Estimates, from a fitted model

For each compound: ML-estimated fundamental band gap [eV]; ML-estimated modulus of compression [GPa]; ML-estimated thermal conductivity [W/(m K)]
Bi₂Cl₈Cu₃S₂: 1.69 31.3 0.62
Zn0.7Cd0.3SiP2: 2.16 92 11
CdGa₂H₈: 5.29 10.2 2.7
Mo0.69Zr0.31S0.11Se1.89: 0.94 48.6 4.2
GaInRb₂Te₄: 1.68 17.5 0.75
CuErMnNd₂Se₇: 1.21 62 0.9
AgCl₂Rb: 4.09 24.3 0.57
Cu2Zn0.4Cd0.6SnS4: 1.38 68 2.8
NiAl₂Ge₂S₁.₆O₆.₄: 3.63 67 3.3
Bi₀.₉₆Te₀.₀₄Mn₂O₅: 1.40 141 2.1
Sc₀.₀₁Hg₀.₉₉S: 1.90 24.4 0.9
Mn2Os2O7: 0.62 174 5.5
ZrAg2Te3: 0.42 37.1 0.52
CuNaO₉Sb₃: 2.72 130 4.2
AgBiSe0.95S0.05O: 1.00 75 0.53
As₄BaCdGe₂ (I-4): 0.92 49.4 1.8